Machine-learning estimates, not calculations

At the ML-HSE06 level, a nearest-neighbor pair of titanium in place of one boron atom and antimony substituting for boron in cubic BAs in F-43m (remark: shallow levels aren't counted) shows an energy of the +1/0 transition above the valence band top of 1.45 eV. At the surrogate HSE06 level, Sr on the Hf site beside a Si_O substitution in monoclinic HfO2 shows a binding energy at E_F = mid-gap of 2.58 eV. According to surrogate HSE06, In substituting for Al immediately neighbouring C occupying one Al site in 2H-AlN (remark: shallow levels aren't counted) has a thermodynamic 0/-1 level above the valence band of 3.98 eV. According to estimated r2SCAN, Cl_As–V_As pair [+1] in GaAs in F-43m (zinc-blende) has a diffusion barrier of 2.6 eV.